Machine-learning estimates, not calculations

monoclinic hafnium oxide, complex formed by a Be interstitial defect and a substitutional Zr impurity at the Hf site | ML-HSE06 (remark: shallow levels aren't counted) | (2+/0) transition level above the valence band: 4.3 eV
molybdenite (molybdenum disulfide) (space group #194), complex formed by a Li interstitial defect and a substitutional N impurity at the S site | estimated HSE06 | pair binding energy for neutral defects (positive means attraction): 2.04 eV
diamond-cubic Ge (space group Fd-3m), interstitial Cl next to interstitial Fe | surrogate HSE06 (remark: shallow levels aren't counted) | (2+/1+) double donor level above the valence band: 0.08 eV
baddeleyite (zirconia), complex formed by a Zr vacancy and a substitutional Sb impurity at the Zr site | ML-estimated HSE06 (remark: shallow levels aren't counted) | (3-/5-) transition level above the valence band: 4.27 eV
diamond cubic silicon, complex formed by a N interstitial defect and a Li interstitial defect | surrogate HSE06 | pair binding energy for (Li(i)-N(i))^0 formed from Li(i)^1+ + N(i)^1- (positive means attraction): 1.37 eV
wurtzite zinc oxide (space group #186), complex formed by a Cu interstitial defect and a Zn vacancy | ML-HSE06 | pair binding energy for (V(Zn)-Cu(i))^1+ formed from V(Zn)^1- + Cu(i)^2+ (positive means attraction): 3.22 eV
CuAu-I ordered InGaAs2 (space group P-4m2), Re on Ga's site next to a vacancy of In, an ordered alloy | ML-predicted HSE06 (remark: shallow levels aren't counted) | (0/1-) acceptor level below the conduction band: 0.14 eV
tetragonal germanium dioxide, complex formed by a substitutional Sr impurity at the Ge site and a substitutional F impurity at the O site | ML-estimated HSE06 | pair binding energy for (F(O)-Sr(Ge))^2+ formed from F(O)^1+ + Sr(Ge)^1+ (positive means attraction): 0.68 eV
hexagonal lanthanum oxide (space group #164), Cd hopping between interstitial positions, +2 charge state | estimated r²SCAN | migration barrier: 0.68 eV
low quartz (silica), complex formed by a substitutional Mg impurity at the Si site and a substitutional As impurity at the O site | estimated HSE06 (remark: shallow levels aren't counted) | (2+/1+) double donor level above the valence band: 1.62 eV
zincblende gallium phosphide (space group #216), complex formed by a substitutional Zn impurity at the Ga site and a substitutional Cu impurity at the Ga site | ML-estimated HSE06 (remark: shallow levels aren't counted) | (0/1-) acceptor level above the valence band: 0.12 eV
beta-gallium oxide, complex formed by a substitutional Sr impurity at the Ga site and a substitutional As impurity at the O site | estimated HSE06 | pair binding energy for (As(O)-Sr(Ga))^2+ formed from As(O)^3+ + Sr(Ga)^1- (positive means attraction): 1.8 eV